Estimates for ideal, clean interfaces

ML-estimated r2SCAN+rVV10 gives GdScO3 (001) with a ZnAl2O4 (110) overlayer a work of separation of 2.99 J/m². ML-estimated r2SCAN+rVV10 predicts that BAsO4 (100) with a GaBO3 (10-14) overlayer has a work of separation of 0.5 J/m². ML-estimated r2SCAN+rVV10 predicts that MgAl2Se4 (0001) with a Zr2Si (101) overlayer (remark: this method failed a lab check: work of separation) has a work of separation of 0.73 J/m². ML-estimated r2SCAN+rVV10 gives the Sr-terminated orthorhombic perovskite-structured SrZrO3 (010)/Ir (111) interface (remark: this method failed a lab check: a work of adhesion's change between two substrates) a work of separation of 1.11 J/m². ML-estimated r2SCAN+rVV10 gives In (001) with a NbC (100) overlayer a work of separation of 1.4 J/m². ML-estimated r2SCAN+rVV10 predicts that AlP (110) with an orthorhombic CaSnO3 (001) overlayer has a work of separation of 1.92 J/m². ML-estimated r2SCAN+rVV10 predicts that RhSi (100) with a HfH2 (112) overlayer has a work of separation of 2.58 J/m². ML-estimated r2SCAN+rVV10 gives the Ca-terminated orthorhombic perovskite-structured CaZrO3 (010)/Pd (001) interface (remark: this method failed a lab check: a work of adhesion's change between two substrates) a work of separation of 1.34 J/m². ML-estimated r2SCAN+rVV10 predicts that the rutile-structured SnO2 (100)/Ni (001) interface (remark: this method failed a lab check: a work of adhesion's change between two substrates) has a work of separation of 2.16 J/m². ML-estimated r2SCAN+rVV10 predicts that P6/mmm SrAg5(10-10) on C2/m Pt3Si(11-1) has a work of separation of 2.54 J/m². ML-estimated r2SCAN+rVV10 predicts that Fe3Al (100) with a Co2MnGe (110) overlayer has a work of separation of 4.42 J/m². ML-estimated r2SCAN+rVV10 gives P-6m2 WC(11-20) on R-3c AlF3(10-11) (remark: this method failed a lab check: work of separation) a work of separation of 1.06 J/m².